InAlP (68.75% In)–Ge heterointerface, strained to In0.25Al0.75As (001); ML-HSE06 + SOC (remark: this method failed a lab check); valence-band offset (In0.6875Al0.3125P minus Ge) -1.18 eV
InP–In0.1875Al0.5Ga0.3125N heterointerface, strained to In0.125Al0.875N (10−10); ML-HSE06 + SOC (remark: this method failed a lab check); valence-band offset (InP minus In0.1875Al0.5Ga0.3125N) 0.82 eV
InGaAs (37.5% In)–Al0.75Ga0.25As0.8125P0.1875 heterointerface, strained to GaAs (001); ML-HSE06 + SOC (remark: this method failed a lab check); valence-band offset (In0.375Ga0.625As minus Al0.75Ga0.25As0.8125P0.1875) 0.64 eV
GeSn (3.125% Sn)–InAlP (31.25% In) heterointerface, strained to In0.625Al0.375As (001); ML-HSE06 + SOC (remark: this method failed a lab check); valence-band offset (Ge0.96875Sn0.03125 minus In0.3125Al0.6875P) 1.20 eV
Ge–SiGe (28.125% Ge) heterointerface, strained to GaAs (110); ML-HSE06 + SOC (remark: this method failed a lab check); valence-band offset (Ge minus Si0.71875Ge0.28125) 0.45 eV
In0.375Ga0.625As0.5P0.5–Al0.5625Ga0.4375As0.375Sb0.625 heterointerface, strained to GaAs (001); ML-HSE06 + SOC (remark: this method failed a lab check); valence-band offset (In0.375Ga0.625As0.5P0.5 minus Al0.5625Ga0.4375As0.375Sb0.625) -0.72 eV
In0.1875Al0.6875Ga0.125P–GaAsP (37.5% P) heterointerface, strained to GaAs (001); ML-HSE06 + SOC (remark: this method failed a lab check); valence-band offset (In0.1875Al0.6875Ga0.125P minus GaAs0.625P0.375) -0.67 eV
AlAsSb (81.25% Sb)–AlSb heterointerface, strained to GaSb (001); ML-HSE06 + SOC (remark: this method failed a lab check); valence-band offset (AlAs0.1875Sb0.8125 minus AlSb) -0.09 eV
HgCdTe (12.5% Hg)–Hg0.1875Cd0.8125S0.4375Te0.5625 heterointerface, strained to CdTe (001); ML-HSE06 + SOC (remark: this method failed a lab check); valence-band offset (Hg0.125Cd0.875Te minus Hg0.1875Cd0.8125S0.4375Te0.5625) 0.12 eV
InGaSb (25% In)–In0.625Al0.3125Ga0.0625As heterointerface, strained to In0.875Al0.125As (001); ML-HSE06 + SOC (remark: this method failed a lab check); valence-band offset (In0.25Ga0.75Sb minus In0.625Al0.3125Ga0.0625As) 0.87 eV
In0.625Al0.125Ga0.25As–InAlAs (50% In) heterointerface, strained to InP (001); ML-HSE06 + SOC (remark: this method failed a lab check); valence-band offset (In0.625Al0.125Ga0.25As minus In0.5Al0.5As) 0.23 eV
Al0.4375Ga0.5625As0.5625P0.4375–GaAs heterointerface, strained to GaAs (001); ML-HSE06 + SOC (remark: this method failed a lab check); valence-band offset (Al0.4375Ga0.5625As0.5625P0.4375 minus GaAs) -0.39 eV